Estimates for ideal, clean interfaces

compound, functional, remark, work of separation [J m-2]
tetragonal copper zinc germanium sulfide (001) on top of cubic cadmium oxide (100), ML-estimated r2SCAN+rVV10, -, 0.77
tetragonal molybdenum disilicide (101) on top of cubic lanthanum monotelluride (100), ML-estimated r2SCAN+rVV10, -, 1.7
cubic TmAu(111) on top of orthorhombic tantalum monoboride (001), ML-estimated r2SCAN+rVV10, -, 3.17
hexagonal yttrium diboride (11-20) on top of tantalum nitride (10-11) (P-6m2), ML-estimated r2SCAN+rVV10, -, 4.19
cubic TiW(111) [bcc (111)] on top of tetragonal tantalum arsenide (101), ML-estimated r2SCAN+rVV10, -, 3.76
monoclinic Cu6Sn5(001) on top of tungsten(110) (Im-3m), ML-estimated r2SCAN+rVV10, -, 3.44
Al-terminated Ta2AlC(0001) covered by aluminum(111), ML-estimated r2SCAN+rVV10, "this method has passed no lab check, and failed one on pairs that react", 2.37
cubic copper(111) on top of cubic YbHg(111), ML-estimated r2SCAN+rVV10, -, 2.35
cubic cadmium sulfide (110) on top of tetragonal magnesium germanium arsenide (001), ML-estimated r2SCAN+rVV10, -, 1.05
cubic cobalt(110) on top of orthorhombic BaCu2Se2(001), ML-estimated r2SCAN+rVV10, this method failed a lab check: work of separation, 2.68
rhombohedral diyttrium carbide (0001) on top of tetragonal Ca4P2O(110), ML-estimated r2SCAN+rVV10, this method failed a lab check: work of separation, 0.64
tetragonal lanthanum oxybromide (001) on top of orthorhombic SrN6(001), ML-estimated r2SCAN+rVV10, -, 0.31
cubic TmTl(100) on top of orthorhombic Ti6Ge5(010), ML-estimated r2SCAN+rVV10, -, 2.8
hexagonal beryllium oxide (10-10) on top of tetragonal strontium molybdate (001), ML-estimated r2SCAN+rVV10, -, 0.68
hafnium oxide (011) (Pbca) on top of monoclinic zirconium trisulfide (001), ML-estimated r2SCAN+rVV10, -, 0.41
molybdenum monocarbide (10−11) covered by Al3Sc(111), ML-estimated r2SCAN+rVV10, "this method has passed no lab check, and failed one on pairs that react", 3.35